Machine-learning estimates, not calculations

compound, space group, case, functional, result
zinc-blende AlAs, F-43m, pair made of interstitial vanadium and As-site F, ML-estimated HSE06, Eb for neutral defects (positive = bound) 1.65 eV
zinc-blende ZnSe, -, pair made of Zn-site Sb and Zn-site Al, estimated HSE06, Eb for Al_Zn[+1] + Sb_Zn[0] -> (Al_Zn-Sb_Zn)[+1] (positive = bound) 0.16 eV
diamond-cubic Ge, Fd-3m, Sb on Ge's site next to interstitial Cl, ML-HSE06, "Eb for p-type limit, EF = Ev (positive = bound) -0.3 eV"
rutile TiO2, -, pair made of O-site Cl and Ti-site Al, estimated HSE06, Eb for EF = Ev + Eg/2 (positive = bound) 0.37 eV
cubic InP, F-43m, pair made of P-site Ga and In-site B, ML-estimated HSE06, Eb for neutral defects (positive = bound) 0.68 eV
zinc-blende SiGe, F-43m, "pair made of interstitial K and Si-site As, ordered arrangement of the alloy atoms", surrogate HSE06, Eb for neutral defects (positive = bound) 0.13 eV
cubic Y2O3, -, pair made of Y-site Ta and O-site F, surrogate HSE06, Eb for F_O[+1] + Ta_Y[+1] -> (F_O-Ta_Y)[+2] (positive = bound) -0.14 eV
h-BN, P63/mmc, In on B's site next to interstitial K, estimated HSE06, Eb for In_B[-2] + K_i[+1] -> (In_B-K_i)[-1] (positive = bound) 3.45 eV
α-quartz SiO2, -, pair made of interstitial Cu and Si-site Ca, ML-estimated HSE06, "Eb for n-type limit, EF = Ec (positive = bound) -0.25 eV"
ferroelectric orthorhombic HfO2, -, pair made of interstitial Li and interstitial Hf, ML-estimated HSE06, "Eb for n-type limit, EF = Ec (positive = bound) 0.43 eV"
alpha-quartz GeO2, P3121, Si on Ge's site next to interstitial Fe, ML-estimated HSE06, Eb for Si_Ge[0] + Fe_i[0] -> (Si_Ge-Fe_i)[0] (positive = bound) 0.03 eV
ZnGaInO4, P2/m, "pair made of Zn-site Mg and Ga-site Li, ordered arrangement of the alloy atoms", estimated HSE06, Eb for Li_Ga[-2] + Mg_Zn[0] -> (Li_Ga-Mg_Zn)[-2] (positive = bound) 0.03 eV
2H-MoS2, -, pair made of S-site N and S-site As, ML-predicted HSE06, Eb for As_S[0] + N_S[0] -> (As_S-N_S)[0] (positive = bound) 0.52 eV
4H-SiC, -, pair made of interstitial F and C-site Ag, surrogate HSE06, Eb for Ag_C[0] + F_i[+1] -> (Ag_C-F_i)[+1] (positive = bound) 2.04 eV
cubic BAs, F-43m, N on As's site next to Re on B's site, surrogate HSE06, Eb for EF = Ev + Eg/2 (positive = bound) 1.24 eV
bixbyite In2O3, Ia-3, pair made of In-site Sn and O-site As, surrogate HSE06, Eb for neutral defects (positive = bound) 1.35 eV